Machine-learned estimates follow: all values approximate what the named method would give, and none is a calculation or measurement. Some random noise has been added.

System: Pd_N-Cl_O in sinoite (Si2N2O); functional: estimated DFT-HSE06; pairing energy (> 0 is attractive) for neutral pair from neutral constituents: about 3.8 eV.
Within the estimated DFT-HSE06 approximation, the binding energy (neutral pair from neutral constituents, positive = bound) for the P-Si pair (P_O–Si_O) in alpha-aluminum oxide takes the value 2.5 eV.
What does estimated DFT-HSE06 give for the E_bind (neutral pair from neutral constituents, > 0 is attractive) of the C–Mo complex (Cᵢ–Moᵢ) in rhombohedral perovskite LaAlO₃? 4.9 eV.
According to estimated DFT-HSE06, the Eb for neutral defects (isolated defects minus complex) for the Ag–Fe complex (AgSr–FeSr) in tetragonal strontium titanate (I4/mcm, #140) equals about 2.58 eV.
For the binding energy (positive if they attract) (between neutral defects) for Cl on O's site next to Sn on Cu's site in Cu2O (Pn-3m), the estimated DFT-HSE06 value is 0.8 eV.
Estimated DFT-HSE06 predicts the pairing energy (energy cost of separating the pair) for neutral defects for the Cu-P pair (Cuᵢ–P_{O}) in monoclinic hafnium oxide (P2₁/c) to be about 3.88 eV.
Estimated DFT-HSE06 pair binding energy (neutral defects, energy cost of separating the pair) for the Ba-Ta pair (Ba_Sn–Ta_Sn) in rutile O2Sn (P42/mnm): 3.4 eV.
Question: For P on O's site next to interstitial Nb in bixbyite In2O3 (Ia-3), what is the complex binding energy (positive means attraction) for neutral pair from neutral constituents in estimated DFT-HSE06? Answer: 1.9 eV.
Within estimated DFT-HSE06, the association energy for neutral pair from neutral constituents (positive if bound) for the H-B pair (H_O–B_Ce) in ceria (CeO2) comes to 0.47 eV.
Applied to interstitial Nb complexed with S substituting for O in monoclinic zirconium(IV) oxide, estimated DFT-HSE06 gives the binding energy (positive if they attract) (between neutral defects) as 0.8 eV.
The estimated DFT-HSE06 data give the pairing energy for neutral pair from neutral constituents (energy cost of separating the pair) for Se on O's site next to Zn on La's site in hexagonal La2O3 (P-3m1) as 0.9 eV.
Here the pairing energy (neutral pair from neutral constituents, energy cost of separating the pair) for a Nb–Cu defect pair (Nb_{Si}–Cu_{Si}) in zircon (ZrSiO₄) is given by estimated DFT-HSE06 as 4.37 eV.
If you need the binding energy (positive if they attract) (between neutral defects) for a B–Cr defect pair (B_Ga–Cr_i) in monoclinic IGZO (P2/m, ordered mixed crystal), estimated DFT-HSE06 gives 2.2 eV.
The estimated DFT-HSE06 data give the binding energy E_b (positive = bound) for neutral defects for a defect pair of Sn replacing Zr and a vacant Zr site in O4 Si1 Zr1 (I4₁/amd) as about -0.1 eV.
For the binding energy for neutral pair from neutral constituents (positive means attraction) for La on Cd's site next to interstitial Li in zinc-blende CdTe (F-43m), the estimated DFT-HSE06 value is 0.6 eV.
The binding energy (positive if they attract) (between neutral defects) that estimated DFT-HSE06 assigns to the Fe–Co complex (Fe_Zn–Co_i) in B4 zinc(II) oxide is about 2.23 eV.
For the Eb (energy released on pairing) for neutral defects for a complex of a Ca-on-In substitution and a W interstitial in ZB InP, the estimated DFT-HSE06 value is about 1.8 eV.
